Estimated by a model fitted to DFT

[estimated r2SCAN+rVV10] C2/m Pt3Si(110) on I41/amd ScPO4(110) (remark: this method failed a lab check: work of separation): work of separation = 0.8 J/m²
[estimated r2SCAN+rVV10] Tc(10-10)/TaC(100) interface: work of separation = 3.4 J/m²
[estimated r2SCAN+rVV10] P6422 TaSi2(0001) on Cmcm ScSi(010): work of separation = 3.2 J/m²
[estimated r2SCAN+rVV10] Al(100)/AgGaS2(103) interface (remark: this method failed a lab check: work of separation): work of separation = 1.3 J/m²
[estimated r2SCAN+rVV10] Nb5Se4(110)/NaInSe2(11-20) interface (remark: this method failed a lab check: work of separation): work of separation = 0.9 J/m²
[estimated r2SCAN+rVV10] HgIn(01-12)/Te2SO7(110) interface (remark: this method failed a lab check: work of separation): work of separation = 0.5 J/m²
[estimated r2SCAN+rVV10] LuRh2(100)/YSi(001) interface: work of separation = 3.2 J/m²
[estimated r2SCAN+rVV10] SiO2(101) (I-42d)/BaAgSb(0001) interface: work of separation = 1.7 J/m²